Formula	Symmetry	Case	Functional	Result
MoO7SeZn2	P2_1, monoclinic	temperature: 300	ML-r²SCAN	r2SCAN-BTE orientationally averaged lattice thermal conductivity at 300 K in the isotopically pure limit 1.12 W m⁻¹ K⁻¹
Ge2NiO6Sr	C2/m, monoclinic	at 300 K	ML-r2SCAN+U	isotope-pure lattice thermal conductivity (LTC) 6.1 W m⁻¹ K⁻¹
La3NbO9S2Ti2	P2_1/m, monoclinic	at 300 K	ML-r²SCAN	isotope-pure lattice thermal conductivity (LTC) 2.89 W m⁻¹ K⁻¹
LaTi3O7	P21/m	at 300 K	ML-r2SCAN+U	isotope-pure lattice thermal conductivity (LTC) 3.5 W m⁻¹ K⁻¹
Ca3S4Zn	P6_3mc, hexagonal	-	ML-r²SCAN	r2SCAN-BTE orientationally averaged lattice thermal conductivity at 300 K in the isotopically pure limit 3.3 W m⁻¹ K⁻¹
GaLa2N3	C2/c, monoclinic	at 300 K	ML-r²SCAN	isotope-pure lattice thermal conductivity (LTC) 2.69 W m⁻¹ K⁻¹
Li2MoN4W	P-6m2, hexagonal	temperature: 300	ML-r²SCAN	r2SCAN-BTE orientationally averaged lattice thermal conductivity at 300 K in the isotopically pure limit 43 W m⁻¹ K⁻¹
GeS3Sn	P-31m, trigonal	at 300 K	ML-r2SCAN+rVV10	isotope-pure lattice thermal conductivity (LTC) 2.95 W m⁻¹ K⁻¹
BeCa3Te4	P-43m, cubic	at 300 K	ML-r2SCAN+rVV10	isotope-pure lattice thermal conductivity (LTC) 1.81 W m⁻¹ K⁻¹
Ag2CdSSiTe3	Pmn2_1, orthorhombic	temperature: 300	ML-r²SCAN	r2SCAN-BTE orientationally averaged lattice thermal conductivity at 300 K in the isotopically pure limit 0.62 W m⁻¹ K⁻¹
CuS2Y	I-42d, tetragonal	-	ML-r2SCAN+rVV10	r2SCAN-BTE orientationally averaged lattice thermal conductivity at 300 K in the isotopically pure limit 1.45 W m⁻¹ K⁻¹
Ca6Cr15Li2Mn4O40	P-1, triclinic	at 300 K	ML-r2SCAN+U	isotope-pure lattice thermal conductivity (LTC) 8.9 W m⁻¹ K⁻¹
Li2Al3Ni3AgBr18	P-1	at 300 K	ML-r²SCAN	isotope-pure lattice thermal conductivity (LTC) 0.48 W m⁻¹ K⁻¹
MnO4Pb2	P4_2/mbc, tetragonal	-	ML-r²SCAN	r2SCAN-BTE orientationally averaged lattice thermal conductivity at 300 K in the isotopically pure limit 3.02 W m⁻¹ K⁻¹
Cu2Nb2O7	C2/c, monoclinic	at 300 K	ML-r²SCAN	isotope-pure lattice thermal conductivity (LTC) 2.36 W m⁻¹ K⁻¹
Na3O8PdRh3	R-3m, rhombohedral	temperature: 300	ML-r²SCAN	r2SCAN-BTE orientationally averaged lattice thermal conductivity at 300 K in the isotopically pure limit 15.4 W m⁻¹ K⁻¹
Ag2BaSiTe3S	Cm	-	ML-r2SCAN+rVV10	r2SCAN-BTE orientationally averaged lattice thermal conductivity at 300 K in the isotopically pure limit 0.54 W m⁻¹ K⁻¹
Al4Bi3Sb	P-43m, cubic	-	ML-r2SCAN+rVV10	r2SCAN-BTE orientationally averaged lattice thermal conductivity at 300 K in the isotopically pure limit 20.9 W m⁻¹ K⁻¹
Cr3Ti3Nb2O16	R-3	at 300 K	ML-r2SCAN+U	isotope-pure lattice thermal conductivity (LTC) 5.9 W m⁻¹ K⁻¹
FeInO3	R3m, rhombohedral	-	ML-r²SCAN	r2SCAN-BTE orientationally averaged lattice thermal conductivity at 300 K in the isotopically pure limit 16.1 W m⁻¹ K⁻¹
K3NaP14Zn	P1, triclinic	temperature: 300	ML-r²SCAN	r2SCAN-BTE orientationally averaged lattice thermal conductivity at 300 K in the isotopically pure limit 0.316 W m⁻¹ K⁻¹
Ba7Ca15CoCr7N31	Pmn2_1, orthorhombic	at 300 K	ML-r²SCAN	isotope-pure lattice thermal conductivity (LTC) 1.81 W m⁻¹ K⁻¹
CsDySe2	R-3m, rhombohedral	temperature: 300	ML-r2SCAN+rVV10	r2SCAN-BTE orientationally averaged lattice thermal conductivity at 300 K in the isotopically pure limit 3.03 W m⁻¹ K⁻¹
K3LaO8P2	P2_1/m, monoclinic	at 300 K	ML-r²SCAN	isotope-pure lattice thermal conductivity (LTC) 1.12 W m⁻¹ K⁻¹